Neural-network predictions for possibly hypothetical materials (not first-principles results).

BaHoAgSe3 in Cmcm
functional: ML-r2SCANh
electronic permittivity: 6.26

C14H17N5 in P-1
functional: ML-r2SCAN meta-GGA
electronic permittivity: 2.88

MgZr(AsO4)2 in I-4m2
functional: ML-HSE06 hybrid DFT
electronic permittivity: 3.46

YNaS2 in P212121
functional: ML-r2SCANh
electronic permittivity: 4.70

ZrPa9Ag3Bi2O29 in P4_2
functional: ML-r2SCAN meta-GGA
electronic permittivity: 5.42

Mg2Mn3Ni7O20 in P-4
functional: ML-HSE06 hybrid DFT
electronic permittivity: 6.33

Ni5SnF12 in I4_1md
functional: ML-r2SCAN+U and PBEsol+U
electronic permittivity: 2.80

Sr4Cd2TeWO12 in P21
functional: ML-r2SCANh
electronic permittivity: 3.91